# Properties predicted by machine learning for real and hypothetical materials

amorphous La57Al33Si10 oxide / ML-r²SCAN (remark: a learned potential made the glass) / formation energy per atom: -3.44 eV per atom
Be3Pt on amorphous HfO2 / ML-r²SCAN (remark: a learned potential made the glass) / work of separation W<sub>sep</sub> without relaxation: 3.46 J/m^2
CsHgScCl<sub>6</sub> in P312 / ML-HSE06 / estimated band gap: 4.23 eV
KLaTe<sub>2</sub> in R-3m, point defect Mg<sub>La</sub> / ML-r2SCAN+rVV10 with HSE06 band edges (remark: further charges may be stable) / (0/1-) charge transition level above the VBM: 0.46 eV
HgAl4As4S in R3m, at 300 K / ML-r²SCAN / k<sub>L</sub> (no isotope scattering): 7.2 W/mK
TeO<sub>2</sub> (101) with a Re (0001) overlayer / ML-r2SCAN+rVV10 (remark: this method failed a lab check) / ideal work of separation (W<sub>sep</sub>): 1.72 J/m^2
La<sub>0.5</sub>Bi<sub>0.5</sub>Al<sub>0.75</sub>Sc<sub>0.25</sub>O<sub>3</sub>/NaSbO<sub>3</sub> interface grown on Sr<sub>0.5</sub>Ca<sub>0.5</sub>Zr<sub>0.25</sub>Ti<sub>0.75</sub>O<sub>3</sub>(001) / an ML model of a dielectric-dependent hybrid with spin–orbit coupling (remark: this method failed a lab check) / valence band step from NaSbO<sub>3</sub> to La<sub>0.5</sub>Bi<sub>0.5</sub>Al<sub>0.75</sub>Sc<sub>0.25</sub>O<sub>3</sub>: 1.12 eV
amorphous As<sub>18</sub>P<sub>9</sub>Se<sub>73</sub> / ML-r2SCAN with HSE06's shift (remark: a learned potential made the glass; this method failed a lab check) / estimated optical band gap (Tauc): 1.52 eV